Estimates for ideal, clean interfaces

TiSi<sub>2</sub>(111) [Fddd] on TiSi(210) / surrogate r2SCAN+rVV10 / interface separation energy: 2.71 J m⁻²
YMg(100) on Ir(110) / surrogate r2SCAN+rVV10 / interface separation energy: 5.22 J m⁻²
Be(0001) on WS<sub>2</sub>(0001) / surrogate r2SCAN+rVV10 (remark: this method failed a lab check: work of separation) / interface separation energy: 0.25 J m⁻²
BaCO<sub>3</sub>(100) on MgF<sub>2</sub>(101) / surrogate r2SCAN+rVV10 / interface separation energy: 0.84 J m⁻²
Re(0001) on TiSi-ended Ti5Si3(0001) (Mn5Si3 structure) / surrogate r2SCAN+rVV10 (remark: this method has passed no lab check, and failed one on pairs that react) / work of interfacial separation per unit area: 4.88 J m⁻²
P21/m MoTe2(001) on P-3m1 TiSe2(0001) / surrogate r2SCAN+rVV10 / interface separation energy: 0.35 J m⁻²
SrMg<sub>2</sub>Sb<sub>2</sub>(0001) on FeP<sub>2</sub>(001) / surrogate r2SCAN+rVV10 / interface separation energy: 1.37 J m⁻²
Ni<sub>3</sub>Si(100) on Rb<sub>2</sub>SnCl<sub>6</sub>(110) / surrogate r2SCAN+rVV10 (remark: this method failed a lab check: work of separation) / interface separation energy: 1.18 J m⁻²
Tb(10-11) on Re(0001) / surrogate r2SCAN+rVV10 / interface separation energy: 3.61 J m⁻²
Fd-3m ScNi2(100) on I4/mmm HfH2(112) / surrogate r2SCAN+rVV10 / interface separation energy: 3.76 J m⁻²
interface between Au(111) and Al-terminated Ti<sub>2</sub>AlN(0001) / surrogate r2SCAN+rVV10 (remark: this method has passed no lab check, and failed one on pairs that react) / work of interfacial separation per unit area: 3.28 J m⁻²
Fe(111) on AlB2-type YSi<sub>2</sub>(10-11) / surrogate r2SCAN+rVV10 / interface separation energy: 3.35 J m⁻²
MoSi<sub>2</sub>(110) on LaB<sub>6</sub>(111) / surrogate r2SCAN+rVV10 / interface separation energy: 2.27 J m⁻²
Al(111) on PdSi(011) (MnP structure) / surrogate r2SCAN+rVV10 (remark: this method has passed no lab check, and failed one on pairs that react) / work of interfacial separation per unit area: 2.12 J m⁻²
interface between Sn(100) and SrSnO<sub>3</sub>(001) / surrogate r2SCAN+rVV10 (remark: this method failed a lab check: a work of adhesion's change between two substrates) / work of interfacial separation per unit area: 1.17 J m⁻²
TbAs(100) on ThN(100) / surrogate r2SCAN+rVV10 / interface separation energy: 1.45 J m⁻²
CuAl<sub>2</sub>(211) on Zr<sub>5</sub>Al<sub>3</sub>C(10-11) / surrogate r2SCAN+rVV10 / interface separation energy: 3.31 J m⁻²
Cr(110) on RuO2(110) (rutile structure) / surrogate r2SCAN+rVV10 (remark: this method has passed no lab check, and failed one on pairs that react) / work of interfacial separation per unit area: 4.23 J m⁻²
F-43m ZnS(100) on P-4m2 AlInAs2(001) [zincblende (100)] / surrogate r2SCAN+rVV10 / interface separation energy: 0.79 J m⁻²
P63mc MoN(10-10) on F-43m CdSe(100) / surrogate r2SCAN+rVV10 (remark: this method failed a lab check: work of separation) / interface separation energy: 1.25 J m⁻²
KCl(100) on Ca<sub>4</sub>P<sub>2</sub>O(110) / surrogate r2SCAN+rVV10 / interface separation energy: 0.39 J m⁻²
Ni<sub>3</sub>Ge(100) on MnIr(112) / surrogate r2SCAN+rVV10 / interface separation energy: 4.56 J m⁻²
AlInAs<sub>2</sub>(112) [zincblende (110)] on PbS(110) / surrogate r2SCAN+rVV10 / interface separation energy: 1.04 J m⁻²
ErSb(100) on Ir<sub>2</sub>Si(100) / surrogate r2SCAN+rVV10 / interface separation energy: 2.78 J m⁻²